Output of a DFT surrogate for known or invented materials (not calculations):

ML-r²SCAN+rVV10 with HSE06 band edges run on NaF(001)/Sb(0001) interface finished: electron barrier = 4.76 eV
ML-r2SCAN run on InCrScZrLa [P3m1] finished: formation energy = -0.15 eV per atom
ML-r²SCAN0 run on AlGaOs3Ge3 [P-1] finished: formation energy = -0.24 eV per atom
ML-r²SCAN+rVV10 run on VN(100)–ML MoS2 interface finished: unrelaxed work of separation = 0.68 J/m²